# Predictions of a model fitted to DFT for possibly hypothetical materials

Calculations on K5(HF2)F4·2H2O (space group Pccn) with ML-DFT-r2SCAN yield a me* of 0.57 m_e.

Calculations on KMg2MnSi4As2O17 (space group P-1) with ML-DFT-r2SCAN yield a me* of 9.0 m_e.

Calculations on C12H12N4O2Se (space group P-1, No. 2) with ML-r²SCAN+rVV10 yield a me* of 6.1 m_e.

With ML-r²SCAN+rVV10, we obtain for Cs3AlS3 (space group P21/c) a me* of 0.41 m_e.

With ML-DFT-r2SCAN, we obtain for Ga12P11Sb (space group Cm, No. 8) a me* of 0.34 m_e.

Calculations on IrO8Pt3 (space group P63mc, No. 186) with ML-DFT-r2SCAN yield a me* of 10.8 m_e.

Calculations on C15H12N2O4S (space group P-1, No. 2) with ML-r²SCAN+rVV10 yield a me* of 8.1 m_e.

With ML-r²SCAN+rVV10, we obtain for LiBaInS3 (space group Imm2) a me* of 0.35 m_e.

With ML-r²SCAN+U, we obtain for As4Ba4Co2Mn2O17 (space group R-3c, No. 167) a me* of 0.73 m_e.

With ML-r²SCAN+rVV10, we obtain for Ga(SH)S (space group Pca21) a me* of 0.53 m_e.

Calculations on Ba2Cs3Hg4RbS8 (space group C2/m, No. 12) with ML-r²SCAN+rVV10 yield a me* of 0.43 m_e.

Calculations on CoO19Pt6Ti3 (space group P-1, No. 2) with ML-r²SCAN+U yield a me* of 1.82 m_e.